These calculated values have been blurred a little, so none is exact

| Compound | Space group | System | Method | Remark | Result |
|---|---|---|---|---|---|
| wurtzite AlN | - | nearest-neighbour configuration of Ge occupying one Al site and C on the N sublattice | approximate HSE06 | - | pair binding energy for a Fermi level at mid-gap 1.64 eV |
| Si2N2O | Cmc21 | V_Si-H_i pair | approximate HSE06 | v_Si–H_i(-3) may not be converged; v_Si(-4) may not be converged; v_Si can rearrange into a lower defect | binding energy at E_F = the conduction band's bottom -0.15 eV |
| zinc-blende InP | - | complex of the Se-on-P substitution and substitutional S on the P site at nearest-neighbour separation | approximate HSE06 | - | complex binding energy with E_F at the valence band's top 0.12 eV |
| HfZrO4 | Pc | Si_Hf-O_i pair, an ordered alloy | approximate HSE06 | some electrons of Si_Hf–O_i(-4) may be the host's own; Si_Hf–O_i(-4) may not be converged; some electrons of Si_Hf(-2) may be the host's own | binding energy of the pair in charge state -4 0.72 eV |
| MgO | Fm-3m | 1NN complex of B substituting for Mg with Sc substituting for Mg | approximate HSE06 | - | binding energy (attraction positive) for B_Mg(0) + Sc_Mg(+1) → B_Mg–Sc_Mg(+1) 0.47 eV |
| beta-Ga2O3 | - | complex of C in place of one O atom and a Zr_Ga substitution | approximate HSE06 | - | binding energy of the complex formed via C_O(0) + Zr_Ga(+1) → C_O–Zr_Ga(+1) -0.69 eV |
| cubic Sc2O3 | Ia-3 | Mg on Sc's site next to Zr on Sc's site | approximate HSE06 | the host may rearrange around Mg_Sc(+1) | binding energy when E_F lies at the host's own trapped hole's level -0.46 eV |
| C | Fd-3m | complex of substitutional Ge on the C sublattice and interstitial C | approximate HSE06 | - | binding energy for all-neutral constituents 2.01 eV |
| 4H-SiC | P63mc | N_C-O_i pair | approximate HSE06 | - | Fermi-level-dependent binding energy at the valence band's top -0.39 eV |
| bixbyite In2O3 | Ia-3 | Zn on In's site next to a vacancy of O | approximate HSE06 | - | binding energy of the pair in charge state +1 1.4 eV |
| β-Si3N4 | - | Si on the N site next to a V_N vacancy | approximate HSE06 | - | binding energy of the complex formed via Si_N(+1) + v_N(-1) → Si_N–v_N(0) 1.99 eV |
| wurtzite GaN | - | 1NN complex of the Ca-on-Ga substitution with a single Al atom replacing Ga | approximate HSE06 | - | pair binding energy (Al_Ga(0) + Ca_Ga(-1) → Al_Ga–Ca_Ga(-1)) -0.3 eV |
| 2H-MoS2 | - | missing S atom beside a missing Mo atom | approximate HSE06 | - | binding energy for E_F pinned at the valence band's top 2.63 eV |
| monoclinic HfO2 | - | complex of magnesium substituting for hafnium and a silicon atom occupying a hafnium site | approximate HSE06 | the host may rearrange around Mg_Hf–Si_Hf(0) | charge-conserving binding energy for Mg_Hf(0) + Si_Hf(0) → Mg_Hf–Si_Hf(0) 1.18 eV |
| rutile SnO2 | - | In on Sn's site next to Sb on Sn's site | approximate HSE06 | - | pair binding energy for a Fermi level at the conduction band's bottom 0.64 eV |
| hexagonal La2O3 | - | Hf on La's site next to Y on La's site | approximate HSE06 | - | fixed-charge binding energy for Hf_La(+1) + Y_La(0) → Hf_La–Y_La(+1) 0.08 eV |